an ML model of an optimally tuned hybrid with spin-orbit coupling predicts that IrRh2Rb3Se6 (No. 12) has an estimated band gap of 1.72 eV. ML-hybrid DFT (HSE06) gives Se14H14O5 (No. 2) an estimated band gap of 2.25 eV. ML-hybrid DFT (HSE06) gives AgRh6Co (No. 12) an estimated band gap of 0.00 eV. ML-hybrid DFT (HSE06) predicts that C20H24Mo2N2O8 (No. 2) has an estimated band gap of 2.71 eV. ML-hybrid DFT (HSE06) gives NaSeBr3 (No. 2) an estimated band gap of 2.51 eV. ML-hybrid DFT (HSE06) predicts that SbS2F6 (No. 2) has an estimated band gap of 3.12 eV. ML-HSE06+D3 predicts that SnCdHgNaPo4 (No. 82) has an estimated band gap of 0.00 eV. ML-hybrid DFT (HSE06) predicts that barium hexafluoroplatinate(IV) (No. 12) has an estimated band gap of 4.78 eV. ML-hybrid DFT (HSE06) predicts that Ti2La9SrO18 (No. 147) has an estimated band gap of 1.32 eV. ML-hybrid DFT (HSE06) predicts that Mn2CaF6 (No. 15) has an estimated band gap of 5.24 eV. ML-hybrid DFT (HSE06) predicts that AgAcTeS (No. 166) has an estimated band gap of 2.33 eV. ML-G0W0 with spin-orbit coupling predicts that C10H7N5O2 (No. 9) has an estimated band gap of 4.19 eV.